Surrogate-model predictions

When the Re–S complex (Re_Si–S_C) in 4H-SiC is calculated with estimated HSE06 (remark: shallow levels aren't counted), the (3+/2+) triple donor level below the conduction band is 2.51 eV.